Values estimated by a neural network for materials that may not exist

Ag2CoSi3Se8 (space group R-3m, No. 166) by ML-r²SCAN → N(EF) with SOC 0.281 per eV per atom
La6CoAlTi2 (space group I4/mmm) by ML-r²SCAN → 400–700 nm absorption cross section per volume of a sphere in water in the small-particle limit 15.0 μm²/μm³
Cd2Bi2O2Te3 (space group C2/m, No. 12), neutral Te monovacancy, Te-rich conditions by ML-r2SCAN+rVV10 → E_f (unrelaxed) 2.11 eV
CsF (space group Fm-3m) by ML-HSE06 → predicted E_gap with SO coupling 7.40 eV
ZrMnAlVTe4 (space group R-3m, No. 166) by ML-r2SCAN+rVV10 → formation energy per atom including spin-orbit coupling -0.61 eV per atom
non-crystalline H16In74Si10 (1.876 g/cc) by ML-r2SCAN+rVV10 (remark: a learned potential made the glass; the potential biases the coordination) → CN_avg 4.4
BaPd2As2 (barium palladium arsenide) (space group I4/mmm, No. 139) by ML-r²SCAN → bulk modulus (K) 78 GPa
HgO/Mg0.0625Cd0.1875Zn0.75O heterojunction (substrate: Cd0.25Zn0.75O(0001)) by ML-HSE06 + SOC → predicted band gap of HgO 1.27 eV
Cu6Te4P2Se3S (space group Pmn21, No. 31) by ML-r²SCAN → c-axis electron effective mass 0.55 mₑ
PdScCrSe4 (space group Imma) by ML-r2SCAN+rVV10 → total magnetic moment per atom 0.201 μ_B/atom
CsKThBr6 (cesium potassium thorium bromide) (space group Imm2, No. 44) by ML-r2SCAN+rVV10 → c-axis electron effective mass 24.5 mₑ
CoMgGe2 (cobalt magnesium germanide) (space group P21/m, No. 11) by ML-r²SCAN → Im ε_inter at ħω = 0.75 eV 22.5